Surrogate-model predictions

According to ML-predicted HSE06, a lithium interstitial beside a Ge_W substitution in bulk 2H-WS2 has a binding energy (positive if they attract) (Fermi level at the conduction band's bottom) of 1.15 eV.
According to ML-predicted r2SCAN, Ni on the Ta site paired with a Ta vacancy in TaC in Fm-3m (rock-salt) has a kinetic barrier to long-range diffusion of 4.07 eV.
According to ML-hybrid DFT (HSE06), interstitial Be next to interstitial vanadium (V, which isn't a vacancy) in alpha-quartz SiO2 in P3221 has a pair binding energy (energy cost of separating the pair) for E_F = E_v + E_g/2 of -0.38 eV.
At the surrogate HSE06 level, an extra Co atom between lattice sites paired with Sc occupying one Hf site at nearest-neighbour distance in HfO2 in Pca21 shows a binding energy (positive if they attract) (Fermi level at the host's own trapped hole's level) of 0.37 eV.
According to ML-predicted HSE06, Sn on the Ca sublattice and substitutional Na on the Ca site on neighbouring sites in fluorite CaF2 (remark: shallow levels aren't counted) has a +1/-1 level, VBM-referenced of 5.66 eV.
At the ML-predicted HSE06 level, a nearest-neighbor pair of Mg at a Zn site and substitutional As on the O sublattice in B4 ZnO shows a binding energy (positive if they attract) (As_O(+2) + Mg_Zn(0) → As_O–Mg_Zn(+2)) of 0.14 eV.
At the ML-predicted HSE06 level, a complex of the O_i defect and substitutional Ti on the Y site at nearest-neighbour separation in C-type Y2O3 (remark: shallow levels aren't counted) shows a location of ε(+1/-1) above the valence band edge of 1.8 eV.
At the ML-HSE06 level, a nearest-neighbor pair of an extra, interstitial Li atom and Te in place of one N atom in wurtzite AlN (remark: shallow levels aren't counted) shows a distance of the +3/+2 level below the conduction band of 5.43 eV.
According to ML-HSE06, a nearest-neighbor pair of an O_C substitution and lanthanum on the carbon site in 4H-SiC has an association energy for La_C(-1) + O_C(0) → La_C–O_C(-1) of 1.74 eV.
At the estimated r2SCAN level, the interstitial P atom in the +1 charge state in HfSiO4 (zircon-type) shows a migration barrier of 1.08 eV.
According to ML-HSE06, Sc on the W site next to a N atom at an interstitial site in bulk 2H-WSe2 has a binding energy of the neutral pair of 2.17 eV.
According to surrogate HSE06, the P_Si-C_i complex in silicon has a pair binding energy at total charge +1 of 0.42 eV.